Neural-network predictions for materials that may not exist (not calculations).

Calculations on the (001) face of orthorhombic BaCaGdNbO6 in P222, orthorhombic with ML-r2SCAN meta-GGA yield an ionization potential of 4.74 eV. With ML-r2SCAN+rVV10, we obtain for the (101) surface of Cd4MnSe5 in I-4 an ionization potential of 5.83 eV. Calculations on the (100) face of monoclinic K2Cr3O6(O2) in C2/m, monoclinic with ML-r2SCAN meta-GGA yield an ionization potential of 2.35 eV. Calculations on the (100) face of monoclinic K2Na3Cu5Se5 in P21/c, monoclinic with ML-r2SCAN meta-GGA yield an ionization potential of 3.18 eV. With ML-r2SCAN+rVV10, we obtain for the (100) surface of NaLiHgSiTe4 in I-4 an ionization potential of 5.49 eV. With ML-r2SCAN meta-GGA, we obtain for the (211) face of orthorhombic BaSr2Cd3W2N8 in Imm2, orthorhombic an ionization potential of 3.73 eV. Calculations on the (10-1) face of monoclinic Tl9GaTi3O12 in Pm, monoclinic with ML-r2SCAN meta-GGA yield an ionization potential of 5.03 eV. With ML-r2SCAN meta-GGA, we obtain for the (010) surface of NaLiTiAsN in Cc an ionization potential of 3.55 eV. Calculations on the (10-1) face of triclinic Bi3AsO7 in P-1, triclinic with ML-r2SCAN meta-GGA yield an ionization potential of 5.16 eV. With ML-r2SCAN+rVV10, we obtain for the (112) face of tetragonal Ga2SiS in I-42d, tetragonal an ionization potential of 5.31 eV. With ML-r2SCAN meta-GGA, we obtain for the (201) face of orthorhombic CdTa2O6 (cadmium metatantalate) in Pnma, orthorhombic an ionization potential of 6.78 eV. With ML-r2SCAN meta-GGA, we obtain for the (001) face of orthorhombic BiCuNiSe3 in P212121, orthorhombic an ionization potential of 5.10 eV. Calculations on the (100) face of monoclinic Rb2NpO2Br4 in C2/m, monoclinic with ML-r2SCAN meta-GGA yield an ionization potential of 6.35 eV. With ML-r2SCAN meta-GGA, we obtain for the (10-2) surface of Hg2B2O5 in P-1 an ionization potential of 6.66 eV. Calculations on the (103) surface of K3Li6Si2Sb3S16 in I-42m with ML-r2SCAN meta-GGA yield an ionization potential of 5.20 eV. With ML-r2SCAN+U, we obtain for the (10-12) face of trigonal CrAsSbO6 in P-31c, trigonal an ionization potential of 6.40 eV. Calculations on the (001) face of orthorhombic HgZn(AsO4)(OH) in Pnma, orthorhombic with ML-r2SCAN meta-GGA yield an ionization potential of 6.93 eV. With ML-r2SCAN+rVV10, we obtain for the (10-14) face of rhombohedral ZrPbCl6 in R-3, rhombohedral an ionization potential of 7.62 eV. Calculations on the (001) face of orthorhombic NdFeS3 in Pnma, orthorhombic with ML-r2SCAN meta-GGA (remark: 4f levels left out) yield an ionization potential of 5.87 eV. Calculations on the (001) face of monoclinic Cd2TiSnO6 in P21/c, monoclinic with ML-r2SCAN meta-GGA yield an ionization potential of 6.20 eV. With ML-r2SCAN+rVV10, we obtain for the (130) surface of K2PtAs2 in Cmcm an ionization potential of 2.59 eV. With ML-r2SCAN+U+rVV10, we obtain for the (100) face of monoclinic FrFe2Cl6 in C2, monoclinic an ionization potential of 6.42 eV. Calculations on the (10-10) face of trigonal Cu2Hg2Si2O7 in P-31m, trigonal with ML-r2SCAN meta-GGA yield an ionization potential of 5.78 eV. With ML-r2SCAN meta-GGA, we obtain for the (110) face of orthorhombic Na3TiO4 in Pmn21, orthorhombic an ionization potential of 4.51 eV. With ML-r2SCAN meta-GGA, we obtain for the (110) face of orthorhombic Y3GaO6 in Cmc21, orthorhombic an ionization potential of 5.58 eV. With ML-r2SCAN meta-GGA, we obtain for the (001) face of tetragonal AgHg2InSe4 in I-42m, tetragonal an ionization potential of 5.56 eV. With ML-r2SCAN+U, we obtain for the (101) face of tetragonal MnH4 in I41/a, tetragonal an ionization potential of 6.18 eV. Calculations on the (10-1) face of monoclinic Ca3B2As4 in C2/c, monoclinic with ML-r2SCAN meta-GGA yield an ionization potential of 4.18 eV. Calculations on the (210) face of orthorhombic Sr2Mg4Sn6Sb2Te11 in P2221, orthorhombic with ML-r2SCAN+rVV10 yield an ionization potential of 4.63 eV. Calculations on the (100) face of orthorhombic SiGePtSeS2 in Pmna, orthorhombic with ML-r2SCAN+rVV10 yield an ionization potential of 5.62 eV. With ML-r2SCAN meta-GGA, we obtain for the (100) surface of MgB2Se4 in I-4 an ionization potential of 5.76 eV. Calculations on the (11-20) face of trigonal CdSn3GeTe4Se in P3m1, trigonal with ML-r2SCAN meta-GGA yield an ionization potential of 4.84 eV.